formula & functional & remark & valence band step from the second layer to the first layer [eV] \\
\hline
junction between β-Ga0.75Al1.25O3 and β-Ga2O3, pseudomorphic on β-Ga2O3(−201) & an ML model of a dielectric-dependent hybrid+SOC & this method failed a lab check & -0.3 \\
junction between Ba0.5Ca0.5Hf0.25Sn0.75O3 and BiY0.5Ga0.5O3, pseudomorphic on Ba0.5Ca0.5HfO3(001) & an ML model of a dielectric-dependent hybrid+SOC & this method failed a lab check & -1.5 \\
junction between PbTi0.75Hf0.25O3 and CaTi0.25Zr0.75O3, pseudomorphic on Ba0.5Pb0.5TiO3(001) & an ML model of a dielectric-dependent hybrid+SOC & this method failed a lab check & 1.4 \\
junction between K0.5Ag0.5Nb0.75Sb0.25O3 and KNb0.25Ta0.75O3, pseudomorphic on SrHfO3(001) & an ML model of a dielectric-dependent hybrid+SOC & this method failed a lab check & 0.1 \\
junction between BiInO3 and SrHfO3, pseudomorphic on KTaO3(001) & an ML model of a dielectric-dependent hybrid+SOC & this method failed a lab check & 1.2 \\
La0.5Y0.5LuO3/LaGa0.5Y0.5O3 on PrScO3(001) & an ML model of a dielectric-dependent hybrid+SOC & this method failed a lab check & 0.5 \\
LaLuO3/La0.5Y0.5Al0.75Lu0.25O3 on La0.5Y0.5ScO3(001) & an ML model of a dielectric-dependent hybrid+SOC & this method failed a lab check & 0.3 \\
junction between CaSn0.5Zr0.5O3 and LaScO3, pseudomorphic on KTaO3(001) & an ML model of a dielectric-dependent hybrid+SOC & this method failed a lab check & -0.8 \\
junction between β-Al1.25In0.5Ga0.25O3 and β-In0.5Al0.5GaO3, pseudomorphic on β-Al0.5In0.5GaO3(−201) & an ML model of a dielectric-dependent hybrid+SOC & this method failed a lab check & -0.3 \\
junction between β-Ga0.75Al1.25O3 and β-Al0.25In0.25Ga1.5O3, pseudomorphic on β-Al0.5In0.25Ga1.25O3(001) & an ML model of a dielectric-dependent hybrid+SOC & this method failed a lab check & -0.2 \\
NaNb0.75Sb0.25O3/Ba0.5Pb0.5Sn0.25Ti0.75O3 on SrTiO3(001) & an ML model of a dielectric-dependent hybrid+SOC & this method failed a lab check & -1.1 \\
junction between NaTaO3 and BiSc0.25Al0.75O3, pseudomorphic on SrTiO3(001) & an ML model of a dielectric-dependent hybrid+SOC & this method failed a lab check & -1.0 \\
junction between PbZrO3 and PbTi0.5Zr0.5O3, pseudomorphic on GdScO3(001) & an ML model of a dielectric-dependent hybrid+SOC & this method failed a lab check & 0.0 \\
junction between SrSn0.25Zr0.75O3 and CaZrO3, pseudomorphic on NaSbO3(001) & an ML model of a dielectric-dependent hybrid+SOC & this method failed a lab check & -0.1 \\
junction between PbGe0.25Hf0.75O3 and SrHfO3, pseudomorphic on SrZrO3(001) & an ML model of a dielectric-dependent hybrid+SOC & this method failed a lab check & 1.2 \\
LaScO3/PbZr0.25Sn0.75O3 on LaIn0.5Lu0.5O3(001) & an ML model of a dielectric-dependent hybrid+SOC & this method failed a lab check & -0.5 \\
junction between Ba0.5Pb0.5Hf0.25Ti0.75O3 and BaZrO3, pseudomorphic on Ca0.5Pb0.5HfO3(001) & an ML model of a dielectric-dependent hybrid+SOC & this method failed a lab check & 1.0 \\
junction between LaYO3 and PbTiO3, pseudomorphic on KTa0.75Sb0.25O3(001) & an ML model of a dielectric-dependent hybrid+SOC & this method failed a lab check & -1.1 \\
junction between LaY0.25Sc0.75O3 and Ag0.5Na0.5TaO3, pseudomorphic on SrTiO3(001) & an ML model of a dielectric-dependent hybrid+SOC & this method failed a lab check & -0.4 \\
La0.5Bi0.5Al0.75Sc0.25O3/LaAlO3 on SrGeO3(001) & an ML model of a dielectric-dependent hybrid+SOC & this method failed a lab check & 0.5 \\
PbZrO3/BiAl0.5Y0.5O3 on BiGaO3(001) & an ML model of a dielectric-dependent hybrid+SOC & this method failed a lab check & 0.4 \\
junction between Pb0.5Ca0.5HfO3 and KNbO3, pseudomorphic on Sr0.5Pb0.5Sn0.75Ti0.25O3(001) & an ML model of a dielectric-dependent hybrid+SOC & this method failed a lab check & 0.8 \\
KTa0.5Nb0.5O3/PbHf0.5Ti0.5O3 on K0.5Ag0.5TaO3(001) & an ML model of a dielectric-dependent hybrid+SOC & this method failed a lab check & -1.0 \\
SrSnO3/LaAl0.25Sc0.75O3 on KTaO3(001) & an ML model of a dielectric-dependent hybrid+SOC & this method failed a lab check & -0.8 \\